Approximate values from a learned model for materials that may not exist (not simulated directly)

ML-r2SCAN run on Ba₃La₂AsPO₅ (space group No. 2) finished: hole effective mass mh* = 1.2 m_0
ML-r²SCAN+rVV10 run on Ge4H8AgFN8 (space group P-1) finished: hole effective mass mh* = 4 m_0
ML-r2SCAN run on Cs₃Mg₅Au₄F₂₅ (space group No. 4) finished: hole effective mass mh* = 22 m_0
ML-r²SCAN+U run on Ni₁₃Rh₂O₁₆ (space group No. 87) finished: hole effective mass mh* = 4 m_0